According to ML-r²SCAN, Fr2TiGaBO6 (C2/m) has a me* of 4.5 mₑ.

At the ML-r²SCAN level, Sr3AgOs (P21/m) shows an incompressibility of 26.6 GPa.

At the ML-r²SCAN+rVV10 with HSE06 band edges level, Pb(111) on Na2O(111) (antifluorite structure) shows an n-type barrier height of 1.93 eV.

At the ML-r²SCAN+U level, Ac2MgZnO5 (Cm) shows a shear modulus μ of 61 GPa.

At the ML-r²SCAN with HSE06's shift level, a-ZrO2-TiO2 (25 mol% TiO2, balance ZrO2) (remark: a learned potential made the glass; this method failed a lab check) shows an estimated Tauc gap energy ET of 4.39 eV.

At the ML-r²SCAN with HSE06's shift level, a-SrO-SiO2-B2O3 (40.5 mol% SiO2 and 15.6 mol% B2O3, balance SrO) (remark: a learned potential made the glass; this method failed a lab check) shows an estimated Tauc gap energy ET of 6.29 eV.

According to ML-r²SCAN, Pt2TeCrO8 (Immm) (remark: without LO-TO splitting) has a highest optical phonon frequency at Γ of 735 cm^-1.

At the ML-r²SCAN level, a Ni8Si(3-1-24) slab (R-3) shows a specific surface energy of 2.20 J/m2.

According to ML-r²SCAN+rVV10, Fm-3m Rb2PtCl6(100) covered by Pm-3m YZn(100) (remark: this method failed a lab check) has an interface separation energy of 1.30 J/m2.

According to ML-r²SCAN+rVV10, NiHg3Sb2Mo5P6 (P-3m1) has a heat of formation of -0.38 eV per atom.

At the ML-r²SCAN+rVV10 level, amorphous Al67Ca33 oxide (remark: a learned potential made the glass) shows a ΔE_form of -3.28 eV per atom.

According to ML-r²SCAN with HSE06 band edges, a vacancy on the Te sublattice in Ba3HgTe4 (Pmn21) (in the growth regime where the defect forms most readily) (remark: further charges may be stable) has a formation energy with the Fermi level at midgap of 1.53 eV.

At the ML-r²SCAN level, SrRh2Ge2 (I4/mmm) (remark: without LO-TO splitting) shows a highest optical phonon frequency at Γ of 250 cm^-1.

According to ML-r²SCAN, Sr18LiTl2Si3 (Immm) has an incompressibility of 18.9 GPa.

At the ML-r²SCAN+rVV10 with HSE06 band edges level, interstitial O in PdTe2O5 (C2/c) (remark: further charges may be stable) shows a (0/-) defect level above the top of the valence band of 1.06 eV.

At the ML-r²SCAN level, the (0001) surface of Si2O3F2 (P6mm) shows an IP of 9.18 eV.